Surrogate-model predictions

estimated r2SCAN+rVV10 predicts that Fd-3m ZrW2(100) on P63/mmc Tl(10-10) has an interface separation energy of 2.52 J/m^2.
estimated r2SCAN+rVV10 predicts that P42/mnm FeF2(001) on Fm-3m CaTe(100) has an interface separation energy of 1.42 J/m^2.
estimated r2SCAN+rVV10 gives TaRu(111) (P4/mmm) on a KCl(110) (Fm-3m) substrate (remark: this method failed a lab check: work of separation) an interface separation energy of 0.82 J/m^2.
estimated r2SCAN+rVV10 predicts that Ti(0001) (P63/mmc) on a TaGe2(10-10) (P6222) substrate has an interface separation energy of 4.33 J/m^2.
estimated r2SCAN+rVV10 predicts that TiB2(10-11) (P6/mmm) on a K(110) (Im-3m) substrate has an interface separation energy of 1.07 J/m^2.
estimated r2SCAN+rVV10 gives Pm-3n W(111) on P-3m1 SrZn2P2(0001) (remark: this method failed a lab check: work of separation) an interface separation energy of 3.38 J/m^2.
estimated r2SCAN+rVV10 predicts that PtSi(011) (Pnma) on a CdSe(10-10) (P63mc) substrate (remark: this method failed a lab check: work of separation) has an interface separation energy of 0.93 J/m^2.
estimated r2SCAN+rVV10 predicts that TaIrTe4(001) (Pmn21) on a Bi2Ir2O7(111) (Fd-3m) substrate has an interface separation energy of 0.95 J/m^2.